Estimates only: a machine-learned model predicted what each named method would give, and no value below is a calculation or measurement. Some random noise has been added.

In the case of a defect pair in rhombohedral LaAlO3 with the Co_i defect next to substitutional Zn on the La site (remark: all defects neutral), the pairwise binding energy from ML-HSE06 is about 5.3 eV.
For the neutral-pair binding energy of Bi at a site normally held by As paired with Cu substituting for Al at nearest-neighbour distance in AlAs, ML-HSE06 yields 0.4 eV.
For the pair binding strength (energy by which the neutral pair lies below its separate neutral constituents) of substitutional In on the C site with a vacant C site as its nearest neighbour in C (Fd-3m), ML-HSE06 yields 9.1 eV.
ML-r2SCAN | interstitial Nb at the Si(001) face beneath a layer of amorphous Al2Mg2O5 (remark: an idealized interface; a learned potential made the glass) | interfacial dopant segregation energy | -0.6 eV
Modelling the Mg-on-Si substitution adjacent to the B_i defect in SiGe (F-43m) with ML-HSE06, one finds that the binding energy (energy released when two neutral defects form a neutral pair) is 2.03 eV.
We report the ML-HSE06 neutral-pair binding energy for Ag at an interstitial site with Si at a site normally held by As as its nearest neighbour in GaAs as 1.6 eV.
For Sb substituting for Si at the TaMoN (relaxed from COD 1525430)/Si(001) interface (remark: an idealized interface), the minimum segregation energy (interface minus semiconductor interior, at the most favourable site) at the ML-r2SCAN level of theory is -0.7 eV.
In the case of one As atom in place of a host Ge atom at the interface of Ge(001) with an overlayer of Bi (remark: an idealized interface), the segregation energy per atom (most stable interface position minus a position inside the semiconductor) from ML-r2SCAN is about -0.9 eV.
For the V(110)/X1 oxyorthosilicate-type La2SiO5(-101) interface with Cr at a dose of 4.1e14 cm^-2 (remark: this method failed a lab check: a work of adhesion's change between two substrates), the relaxed interfacial work of separation expected from ML-r2SCAN+rVV10 is about 1.3 J/m2.
For substitutional Bi on the Ge site at an interface site in the Ca5Si3 (relaxed from COD 1525743)/Ge(111) stack (remark: an idealized interface), we find the ML-r2SCAN segregation energy (dopant energy at the best interface site minus that inside the semiconductor) to be -1.10 eV.
The ML-r2SCAN functional places the relaxed separation work (lower of the values for leaving the impurity on the film or on the substrate) for V(110) on Zr-ended Zr2SnC(0001) (211 MAX structure) with an amount of F equivalent to 0.31 ML where the two meet (remark: not checked against measurements) at about 2.0 J/m2.
For reference, the ML-HSE06 neutral-pair binding energy (positive when the pair is more stable than its separate neutral parts) for the first-neighbour pair formed by an extra Ag atom between lattice sites and Hf on the In sublattice in zinc-blende InP is 0.3 eV.
Using ML-r2SCAN, we find that the relaxed work of separation for the Mo(110)/Fe2P-type Pd2Si(10-11) interface with 14.1 O atoms per square nanometre (remark: not checked against measurements) is about 0.52 J/m2.
Estimated relaxed separation work (lower of the values for leaving the impurity on the film or on the substrate) for the Os(0001)/delafossite-type PdCoO2(01-12) interface with 1.3e15 atoms/cm² of N (remark: not checked against measurements) (ML-r2SCAN): about 0.10 J/m².
